ML estimates (not simulated directly)

When TiMn5AlGePt2 [P3m1, trigonal] is calculated with ML-r2SCAN, the bulk elastic modulus is 114 GPa. We ran ML-r2SCAN on TbMnSi [P4/nmm, tetragonal] and found that its bulk elastic modulus is 85 GPa. When NiOsSb4 [P21/c] is calculated with ML-r2SCAN, the bulk elastic modulus is 112 GPa. We ran ML-r2SCAN on Ni4Ru2Au [P-6m2, hexagonal] and found that its bulk elastic modulus is 227 GPa.